Machine-learning estimates, not calculations

4H-SiC [P63mc], nearest-neighbour pair of Nb on the C sublattice and Al on the Si sublattice | estimated HSE06 | binding energy of the complex formed via Al_Si(-1) + Nb_C(+1) → Al_Si–Nb_C(0): 0.76 eV
monoclinic HfO2, Mn_i defect and the W_Hf substitutional defect on neighbouring sites | ML-predicted HSE06 | complex binding energy, W_Hf(0) + Mn_i(-1) → W_Hf–Mn_i(-1): 0.71 eV
monoclinic ZrO2 [P21/c], nearest-neighbour configuration of an interstitial Cu atom and Ca occupying one Zr site | surrogate HSE06 | binding energy of the complex formed via Ca_Zr(-2) + Cu_i(+1) → Ca_Zr–Cu_i(-1): 0.7 eV
α-Al2O3, diffusing Se interstitials carrying total charge -2 | ML-r2SCAN | migration barrier: 2.09 eV
AlN, +3 state of mobile interstitial As, wurtzite | ML-predicted r2SCAN | migration barrier: 1.58 eV